Predictions of a model fitted to DFT for known or invented materials

KN11Si6Th2 [P4bm, No. 100], Th_i diffusion, ion charge: 2, path: the easiest | ML-HSE06 on a learned potential's paths | migration barrier Em: 2.11 eV
AlAs9Be3SiSn [Cm, No. 8], aluminum vacancy (V_Al) diffusion, ion charge: 3, path: the easiest | ML-r²SCAN+rVV10 on a learned potential's paths | migration barrier Em: 1.89 eV
Ag3In5O6 [Cmc2_1, No. 36], silver vacancy (V_Ag) diffusion, ion charge: 1, path: the easiest | ML-r²SCAN on a learned potential's paths | migration barrier Em: 0.47 eV
Si3Sr5 [I4/mcm, No. 140], strontium vacancy (V_Sr) diffusion, path: the easiest | ML-r²SCAN on a learned potential's paths | migration barrier Em: 0.54 eV
GaMg9Pt3 [C2/m, No. 12], Mg_i diffusion, path: the easiest | ML-r²SCAN on a learned potential's paths | migration barrier Em: 0.25 eV
Bi2CuInO6 [P2/m], Cu migration by the interstitial mechanism, charge: 2, path: the easiest | ML-HSE06 on a learned potential's paths | migration barrier Em: 0.75 eV
CuInS2 [P-4m2, No. 115], copper vacancy (V_Cu) diffusion, ion charge: 1, path: the easiest | ML-r²SCAN on a learned potential's paths | migration barrier Em: 1.21 eV
MgO11Ta4 [P6_322, No. 182], oxygen vacancy (V_O) diffusion, ion charge: -2, path: the easiest | ML-r²SCAN on a learned potential's paths | migration barrier Em: 0.64 eV
Ca4YO(BO3)3 [Cm], Ca migration by the vacancy mechanism, charge: 2, path: the easiest | ML-HSE06 on a learned potential's paths | migration barrier Em: 0.90 eV
BaF2 [Fm-3m, No. 225], fluorine vacancy (V_F) diffusion, ion charge: -1, path: the easiest | ML-r²SCAN on a learned potential's paths | migration barrier Em: 0.39 eV
CaO6Sn2 [P-31m, No. 162], Ca_i diffusion, ion charge: 2, path: the easiest | ML-HSE06 on a learned potential's paths | migration barrier Em: 1.19 eV
Bi2Se3 [R-3m, No. 166], bismuth vacancy (V_Bi) diffusion, ion charge: 3, path: the easiest | ML-HSE06 on a learned potential's paths | migration barrier Em: 1.25 eV
MgS6V2 [P1, No. 1], sulfur vacancy (v_S) diffusion, ion charge: -2, path: the easiest | ML-r²SCAN on a learned potential's paths | migration barrier Em: 0.68 eV
AgCsS2 [I-42d, No. 122], Ag_i diffusion, ion charge: 1, path: the easiest | ML-r²SCAN on a learned potential's paths | migration barrier Em: 0.14 eV
MgPt2Y [Amm2, No. 38], platinum vacancy (V_Pt) diffusion, path: the easiest | ML-r²SCAN on a learned potential's paths | migration barrier Em: 1.13 eV
CuMn3P [Pm-3m, No. 221], Cu_i diffusion, path: the easiest | ML-r²SCAN on a learned potential's paths | migration barrier Em: 0.38 eV
Ba3O7Sb2 [P2_1/m, No. 11], barium vacancy (V_Ba) diffusion, ion charge: 2, path: the easiest | ML-r²SCAN+U on a learned potential's paths | migration barrier Em: 1.61 eV
Hf6RePb2 [P-62m], Hf migration by the interstitial mechanism, path: the easiest | ML-r²SCAN+rVV10 on a learned potential's paths | migration barrier Em: 0.57 eV
C6Hf5 [Cmmm, No. 65], carbon vacancy (V_C) diffusion, path: the easiest | ML-r²SCAN on a learned potential's paths | migration barrier Em: 2.88 eV
Cd4PoSe3 [P-43m, No. 215], Se_i diffusion, path: the easiest | ML-r²SCAN+rVV10 on a learned potential's paths | migration barrier Em: 0.46 eV
Na2Se3Sn2 [I2_13, No. 199], selenium vacancy (V_Se) diffusion, ion charge: -2, path: the easiest | ML-r²SCAN+rVV10 on a learned potential's paths | migration barrier Em: 0.56 eV
C3Sc8Se2 [C2/m, No. 12], Se_i diffusion, path: the easiest | ML-r²SCAN on a learned potential's paths | migration barrier Em: 1.57 eV
ordered Hg0.5Cd0.5Se [P-4m2, No. 115], Cd_i diffusion, ion charge: 2, path: the easiest | ML-r²SCAN+rVV10 on a learned potential's paths | migration barrier Em: 0.41 eV
Hf3Ru2Si3 [Cmcm, No. 63], Hf_i diffusion, path: the easiest | ML-r²SCAN on a learned potential's paths | migration barrier Em: 1.11 eV
ErKTe2 [P6_3/mmc, No. 194], K_i diffusion, ion charge: 1, path: the easiest | ML-r²SCAN+rVV10 on a learned potential's paths | migration barrier Em: 0.34 eV
F10Ge2HPr [P2_1/m, No. 11], hydrogen vacancy (V_H) diffusion, ion charge: 1, path: the easiest | ML-HSE06 on a learned potential's paths | migration barrier Em: 1.10 eV
O8Ru4Sr [R3, No. 146], strontium vacancy (V_Sr) diffusion, ion charge: 2, path: the easiest | ML-r²SCAN+U on a learned potential's paths | migration barrier Em: 1.65 eV
Ag2MgSiTe4 [I-42m, No. 121], Ag_i diffusion, ion charge: 1, path: the easiest | ML-r²SCAN+rVV10 on a learned potential's paths | migration barrier Em: 0.20 eV
NiF2 [P42/mnm], Ni migration by the vacancy mechanism, charge: 2, path: the easiest | ML-HSE06 on a learned potential's paths | migration barrier Em: 1.24 eV
MgCa7Se8 [F-43m], Mg migration by the interstitial mechanism, charge: 2, path: the easiest | ML-r²SCAN on a learned potential's paths | migration barrier Em: 0.82 eV
BNb4 [R-3m, No. 166], niobium vacancy (V_Nb) diffusion, path: the easiest | ML-r²SCAN on a learned potential's paths | migration barrier Em: 0.92 eV
In4O7Sr [C2/c, No. 15], strontium vacancy (V_Sr) diffusion, ion charge: 2, path: the easiest | ML-r²SCAN on a learned potential's paths | migration barrier Em: 3.32 eV